an ML model of the study of adsorption in HSE06 (starting from r2SCAN+rVV10's structures) predicts that the (105) surface of Sr2Ir2Sn (space group Immm) has an energy of adsorption of CO from the Heyd–Scuseria–Ernzerhof (HSE06) functional of -2.55 eV.
ML-RPBE gives the ZnTa₂O₆(114) surface (space group Imm2, no. 44) an OH adsorption energy using the revised PBE functional of Hammer, Hansen and Nørskov of 1.35 eV.
ML-BEEF-vdW, on RPBE's structures gives the MgV₂Ga₄(101) surface (space group I4/mmm, no. 139) a N adsorption energy (BEEF-vdW) of -0.73 eV.
an ML model of the study of adsorption in HSE06+D4 (starting from r2SCAN's structures) gives the GaP(20-21) surface (space group P6₃mc, no. 186) an energy of adsorption of oxygen from D4-corrected HSE06 of 0.73 eV.
ML-DFT (r2SCAN) predicts that the YCoSb(112) surface (space group Pnma, no. 62) has an E_ads(O) from r2SCAN of -1.87 eV.
an ML model of the study of adsorption in HSE06 (starting from r2SCAN's structures) predicts that the Ru₃Ga(100) surface (space group Pm-3n, no. 223) has a H adsorption energy (HSE06) of -0.73 eV.
an ML model of the study of adsorption in HSE06+D4 (starting from r2SCAN's structures) predicts that the Gd₂Ni₃Si(10-13) surface (space group P6₃/mmc, no. 194) has an energy of adsorption of oxygen from D4-corrected HSE06 of -2.49 eV.
ML-BEEF-vdW, on RPBE's structures gives the Rh₂Cu(0001) surface (space group P-3m1, no. 164) an O adsorption energy (BEEF-vdW) of 0.47 eV.